# A fitted model's guesses for possibly hypothetical materials (not simulated directly)

ML-r2SCAN gives the (01-12) surface of Ra3Sn2Te6 [R-3c] an IP of 4.52 eV.
ML-r2SCAN+rVV10 gives the (001) ordered Mg0.5Zn0.5Te surface [P-4m2] an IP of 5.81 eV.
ML-r2SCAN+rVV10 predicts that the (001) barium gallate surface [Pbcn] has an IP of 5.42 eV.
ML-r2SCAN+rVV10 gives the (100) Rb2Ni3F8 surface [C2/m] an IP of 3.65 eV.
ML-r2SCAN predicts that the (112) surface of ZnS2 [I41/amd] has an IP of 5.42 eV.
ML-r2SCAN+rVV10 predicts that the (0001) Cu3As4O12Cl2 surface [R-3] has an IP of 7.83 eV.
ML-r2SCAN gives the (100) Mg2HgCdS4 surface [I-4] an IP of 6.42 eV.
ML-r2SCAN+U+rVV10 predicts that the (021) Cu3YO6 surface [Cmmm] has an IP of 6.29 eV.
ML-r2SCAN predicts that the (001) Cs2GaBSe3S surface [C2/c] has an IP of 4.54 eV.
ML-r2SCAN gives the (110) TiPtSn surface [F-43m] an IP of 4.43 eV.
ML-r2SCAN gives the (010) phosphoryl nitride surface [Cc] an IP of 8.61 eV.
ML-r2SCAN+rVV10 predicts that the (010) Mn9Zn2NiO12 surface [C2/c] has an IP of 3.87 eV.
ML-r2SCAN+rVV10 predicts that the (114) Li2BeZnIn2As4 surface [P-4m2] has an IP of 4.61 eV.
ML-r2SCAN predicts that the (21-34) surface of Nd3AlO6 [R-3] (remark: 4f levels left out) has an IP of 4.36 eV.
ML-r2SCAN predicts that the (110) ordered Mg0.25Cd0.75S surface [Pmn21] has an IP of 6.50 eV.
ML-r2SCAN gives the (011) aluminium titanate surface [Cmcm] an IP of 7.08 eV.
ML-PBEsol gives the (001) zinc orthogermanate surface [Ccc2] an IP of 6.63 eV.
ML-r2SCAN+rVV10 predicts that the (01-12) Tl2BiInS4 surface [R-3m] has an IP of 5.09 eV.
ML-r2SCAN+rVV10 gives the (110) Tl2Sn2SeS4 surface [C2/c] an IP of 5.50 eV.
ML-r2SCAN predicts that the (100) surface of Pb2YGaO5 [Cmc21] has an IP of 5.38 eV.
ML-r2SCAN+U+rVV10 gives the (001) surface of PtO(HCO2)2 [P4212] an IP of 6.39 eV.
ML-r2SCAN predicts that the (010) scandium orthotantalate surface [P2/c] has an IP of 7.37 eV.
ML-r2SCAN+rVV10 gives the (110) Rb2Zr(AsO4)2 surface [P21/c] an IP of 6.02 eV.
ML-r2SCAN predicts that the (102) NaCu2SbSe4 surface [I-42m] has an IP of 5.00 eV.
ML-r2SCAN predicts that the (010) surface of Cu3CoNbO7 [Aea2] has an IP of 5.94 eV.
ML-r2SCAN gives the (010) SmYScAlO6 surface [Pc] (remark: 4f levels left out) an IP of 6.13 eV.
ML-r2SCAN+rVV10 predicts that the (100) CdBe2O3 surface [Cmc21] has an IP of 6.46 eV.
ML-r2SCAN+rVV10 gives the (110) AgZnInS3 surface [I-42d] an IP of 6.14 eV.
ML-r2SCAN predicts that the (100) AlScF6 surface [Pmn21] has an IP of 10.18 eV.
ML-r2SCAN+rVV10 gives the (10-14) ordered MgSe0.5S0.5 surface [R-3m] an IP of 5.39 eV.
ML-r2SCAN gives the (011) CaLaAgSe2O surface [Cmcm] an IP of 5.12 eV.
ML-r2SCAN predicts that the (010) strontium lanthanum gallate surface [Cmcm] has an IP of 4.44 eV.